crystal & space group & case & functional & remark & result \\
\hline
Ba9MgZn2Si2GeN12 & Ibam & - & ML-GGA-PBEsol & - & G-modulus 32.5 GPa \\
dibarium germanate (Ba2GeO4) & P21/c & interstitial H atom, growth conditions most conducive to defect formation & ML-r2SCAN with HSE06 band edges & further charges may be stable & defect formation energy at mid-gap 0.68 eV \\
Ga3Co5Ag2S12 & I-42d & - & ML-r2SCAN, without spin-orbit coupling, over all directions & - & conduction-band effective mass 2.05 mₑ \\
KNa2InCl4 & C2 & - & ML-r2SCAN+rVV10 & - & conduction-band effective mass 0.82 mₑ \\
Ca12Fe4Al4Zr7TiSi4O48 & P1 & - & ML-r2SCAN+U & - & predicted bandgap 2.98 eV \\
Cr(100)/1L-MoS2 junction & - & - & ML-r2SCAN+rVV10 & - & unrelaxed separation energy per unit area 3.39 J m⁻² \\
PaOsGe & Pnma & - & ML-r²SCAN & - & G-modulus 55 GPa \\
Mg2Al2O5 & R-3m & - & ML-r²SCAN & - & conduction-band effective mass 0.41 mₑ \\